Machine-learning estimates, not calculations

{"formula": "α-quartz GeO2", "sg": "P3121", "case": "As on O's site next to B on Ge's site", "xc": "ML-estimated HSE06", "remark": "shallow levels aren't counted", "(2+/4+) CTL above the VBM [eV]": 0.81}
{"formula": "zincblende zinc monoselenide", "sg": "F4̄3m, #216", "case": "diffusion of Se-site S via Se vacancies, +2 charge state", "xc": "ML-HSE06", "migration barrier [eV]": 1.51}
{"formula": "diamond cubic elemental silicon", "case": "O–O defect pair (Oᵢ–Oᵢ)", "xc": "ML-predicted HSE06", "association energy (energy cost of separating the pair) for Oᵢ⁰ + Oᵢ⁰ -> (Oᵢ–Oᵢ)⁰ [eV]": 0.64}
{"formula": "cubic zinc telluride", "case": "vacant Te site next to a vanadium interstitial defect", "xc": "ML-predicted HSE06", "association energy (energy cost of separating the pair) for Va_Te²⁺ + vanadiumᵢ⁺ -> (Va_Te–vanadiumᵢ)³⁺ [eV]": -0.24}